Calculated results with some random noise added

Crystal & Symmetry & System & Theory & Remark & Result \\
\hline
La2O3 & - & interstitial N atoms, q = -3, hexagonal & approximate r2SCAN & - & migration energy (within the (0 0 1) plane) 0.6 eV \\
β-Si3N4 & - & C on Si's site next to interstitial H & approximate HSE06 & - & binding energy associated with C_Si(0) + H_i(-1) → C_Si–H_i(-1) 1.47 eV \\
α-Al2O3 & - & Si at a site normally held by Al directly beside one Y atom in place of a host Al atom & approximate HSE06 & Si_Al–Y_Al(-3) may not be converged; some electrons of Si_Al–Y_Al(-3) may be the host's own & transition level above valence band (-1/-3) 8.18 eV \\
cuprite (Cu2O) & - & one Zn atom in place of a host Cu atom paired with Zn occupying one Cu site at nearest-neighbour distance & approximate HSE06 & - & transition level above valence band (+1/0) 0.98 eV \\
ZrSiO4 & - & Ta interstitial, q = +5, zircon-type & approximate HSE06 & - & rate-limiting migration barrier (along [0 0 1]) 1.3 eV \\
CuAu-I ordered InGaAs2 & P-4m2 & Be_Ga-V_As complex, an ordered alloy & approximate HSE06 & - & +2/0 ionization level above the VBM -0.23 eV \\
TiC & Fm-3m & O interstitial, rock-salt & approximate r2SCAN & - & kinetic barrier to long-range diffusion (in all three dimensions) 4.33 eV \\
TiN & Fm-3m & Pt migration by the vacancy mechanism, rock-salt, on Ti's site, paired with a vacancy of Ti & approximate r2SCAN & - & diffusion barrier (in all three dimensions) 3.02 eV \\
MgO & Fm-3m & vacancy-mediated Sc_Mg (V_Mg partner) [-1], rock-salt & approximate r2SCAN & - & migration barrier (in all three dimensions) 3.11 eV \\
GeO2 & P3121 & Ta migration by the interstitial mechanism, α-quartz, charge +2, unpaired electrons: 1 & approximate HSE06 & In r2SCAN a form with the displaced host atom further from the guest, or the host further rearranged, lies up to 0.3 eV below the lowest compact form & diffusion barrier (along [0 0 1]) 0.58 eV \\
α-CaF2 & - & O atom occupying a F site next to a H interstitial & approximate HSE06 & - & binding energy of the +1 complex 0.93 eV \\
4H-SiC & - & Al on Si's site next to O on C's site & approximate HSE06 & - & binding energy (positive if they attract) (Al_Si(-1) + O_C(+2) → Al_Si–O_C(+1)) 1.76 eV \\
monoclinic HfO2 & - & complex of Ca replacing a Hf atom and Lu in place of one Hf atom & approximate HSE06 & the host may rearrange around Ca_Hf–Lu_Hf(+1); the host may rearrange around Ca_Hf–Lu_Hf(0) & +1/0 ionization level above the VBM 0.23 eV \\
monoclinic Ga2O3 & - & complex of Hf substituting for Ga and a Ga vacancy & approximate HSE06 & Hf_Ga–v_Ga can rearrange into a lower defect; v_Ga can rearrange into a lower defect & binding energy when E_F lies at the conduction band's bottom 1.28 eV \\
cubic Sc2O3 & - & N on O's site next to Zr on Sc's site & approximate HSE06 & - & ε(+2/+1) referenced to the valence band edge 1.76 eV \\
SiO2 & P3221 & Al migration by the interstitial mechanism, α-quartz, charge +1 & approximate r2SCAN & - & diffusion barrier (along [0 0 1]) 1.67 eV \\